Neural-network predictions for possibly hypothetical materials.

Calculations on orthorhombic Na3Ga2BBr12 (Pca2_1) with ML-DFT-r2SCAN yield a net moment of 0.000 μB per atom.
Calculations on tetragonal calcium gold oxide (CaAu2O4) (I4_1/a) with ML-HSEsol yield a net moment of 0.000 μB per atom.
Calculations on orthorhombic Zr4PdPt3 intermetallic (Amm2) with ML-DFT-r2SCAN yield a net moment of 0.000 μB per atom.
Calculations on cubic La4Hf2MgNi8Ir2 (F-43m) with ML-DFT-r2SCAN yield a net moment of 0.001 μB per atom.
With ML-DFT-r2SCAN, we obtain for tetragonal MgPtAl2 intermetallic (P4/mmm) a net moment of 0.000 μB per atom.
Calculations on Ga7Ru5 (Cmmm) with ML-DFT-r2SCAN yield a net moment of 0.001 μB per atom.
With ML-DFT-PBEsol, we obtain for cubic BaYSn4Pd2Rh2 (Fm-3m) a net moment of 0.000 μB per atom.
With ML-DFT-r2SCAN, we obtain for RbAuTe (P63/mmc) a net moment of 0.000 μB per atom.